Estimated by a model fitted to DFT

We ran estimated r2SCAN+rVV10 on fcc Th(110) deposited on orthorhombic Y3Ge5(010) and found that its work of separation is 2.23 J/m².
We ran estimated r2SCAN+rVV10 on Co(0001) on Sr-ended SrMoO3(001) (cubic perovskite structure) (remark: this method has passed no lab check, and failed one on pairs that react) and found that its work of separation is 1.45 J/m².